| formula | symmetry | system | theory | remark | result |
|---|---|---|---|---|---|
| monoclinic InCO(20-1) surface | C2/m, #12 | from the bulk band edges | ML-HSE06 hybrid DFT | - | ionization energy 6.38 eV |
| monoclinic Na7Ta3Nb4O15 | Pm, #6 | - | ML-HSE06 hybrid DFT | - | estimated band gap 1.36 eV |
| monolayer GeS on Pd(110) | - | - | ML-r2SCAN+rVV10 | - | unrelaxed work of separation 3.46 J/m² |
| LaVO4 (010) covered by FeCo (110) | - | - | ML-r2SCAN+rVV10 with HSE06 band edges | this method failed a lab check | electron barrier 0.88 eV |
| hexagonal GaN (10-10)/KDyS2 (10-14) | - | - | ML-r2SCAN+rVV10 | this method failed a lab check | work of separation 0.99 J/m² |
| Fe3CuIr3 | P2/m | (111) surface | ML-r2SCAN meta-GGA | - | surface energy 2.34 J/m2 |
| ScPd3 (111)/SrCO3 (100) | - | - | ML-r2SCAN+rVV10 | this method failed a lab check | work of separation 0.95 J/m² |
| film of CuZn (110) on rutile-structured SiO2 (110) | - | - | ML-r2SCAN+rVV10 with HSE06 band edges | - | electron barrier 3.31 eV |
| orthorhombic Si2Ni3Ir | Cmmm, #65 | - | ML-r2SCAN meta-GGA | - | plasma frequency 3.91 eV |
| Tm0.7Si0.3O1.65/1L-MoSe2 interface | - | - | ML-r2SCAN with hybrid band edges | a learned potential made the glass; this method failed a lab check; 4f levels left out | electron barrier 2.66 eV |
| Y2In on InP(001) | - | - | ML-r2SCAN meta-GGA | - | interface energy -1.76 J/m² |
| tetragonal ScRh2In | I4/mmm, #139 | - | ML-r2SCAN meta-GGA | - | estimated band gap 0.00 eV |